Surrogate-model predictions

- P42/mnm CrO2(100) on P6/mmm TiB2(10-12): ML-predicted r2SCAN+rVV10 work of separation 3.96 J/m²
- P2₁/m Pt₆Si₅ (001)/I4/mmm ZrH₂ (101) interface: ML-predicted r2SCAN+rVV10 work of separation 2.59 J/m²